| formula | method | remark | Young's modulus E [GPa] |
|---|---|---|---|
| amorphous 81.8SiO2–17.2TiO2–1Ta2O5 (mol%) | ML-r2SCAN+rVV10 | a learned potential made the glass | 63 |
| amorphous 90.5ZnO–5.3Ga2O3–4.2WO3 (mol%) | ML-r2SCAN+rVV10 | a learned potential made the glass | 88 |
| amorphous Si0.86Al0.14O1.734N0.131 | ML-r2SCAN+rVV10 | a learned potential made the glass | 83 |
| amorphous Ti0.46Te0.31La0.23O1.169N0.477 | ML-r2SCAN+rVV10 | a learned potential made the glass | 89 |
| amorphous As4Te83Se13 | ML-r2SCAN+rVV10 | a learned potential made the glass | 18.4 |
| amorphous As22Te46S32 | ML-r2SCAN+rVV10 | a learned potential made the glass | 17.4 |
| amorphous 67Ta2O5–33Al2O3 (mol%) | ML-r2SCAN+rVV10 | a learned potential made the glass | 98 |
| amorphous Si51Zr49 oxynitride with 25% N | ML-r2SCAN+rVV10 | a learned potential made the glass | 119 |